Approximate values: calculated results with some random noise added.

Within the approximate r²SCAN+rVV10 approximation, the rigid work of separation for monolayer HfS2 on Au(110) takes the value 0.87 J m-2.
For reference, the approximate r2SCAN E_seg (relative to bulk Si0.75Ge0.25) for the Si0.75Ge0.25/Si(110) heterojunction with Te on an interfacial Ge or Si site (1.19×10¹⁴ atoms/cm²) (remark: the alloy is an ordered stand-in) is -0.01 eV.
In this work, the metastable (5+/4+) level relative to the valence band maximum for C on O's site next to Mg on Ga's site in β-Ga2O3 (C2/m) (remark: C_O–Mg_Ga(+5) has rearranged away from the named sites; C_O–Mg_Ga(+5) may not be converged; the host may rearrange around C_O–Mg_Ga(+5)) at the approximate HSE06 level is about 2.2 eV.
At the approximate r2SCAN level, the diffusion activation energy for diffusion of the Pd(Cu)-V(Cu) complex in Cu is 2.82 eV.
The approximate HSE06 number for the metastable (0/−) level's depth below the conduction band minimum of a vacancy–F defect pair (V(O)–F(O)) in monoclinic ZrHfO4 (Pc, monoclinic, ordered alloy phase) is about 0.3 eV.
